Rough figures, taken from calculations and perturbed at random

1. monoclinic HfO2 [P21/c], S replacing an O atom paired with a Sn_Hf substitution: approximate HSE06 (remark: a level of S_O–Sn_Hf may be missing) energy gain upon S_O(+2) + Sn_Hf(0) → S_O–Sn_Hf(+2) 0.89 eV
2. wurtzite GaN, first-neighbour pair formed by Zn occupying one Ga site and the Sc-on-Ga substitution: approximate HSE06 Fermi-level-dependent binding energy at mid-gap 0.12 eV